These calculated values have been blurred a little, so none is exact

baddeleyite-type HfO<sub>2</sub>, S<sub>O</sub>-Y<sub>Hf</sub> / approximate HSE06 (remark: a level of S_O–Y_Hf may be missing) / binding energy of the complex for S<sub>O</sub><sup>0</sup> + Y<sub>Hf</sub><sup>-1</sup> -> (S<sub>O</sub>-Y<sub>Hf</sub>)<sup>-1</sup> (positive means attraction) 0.16 eV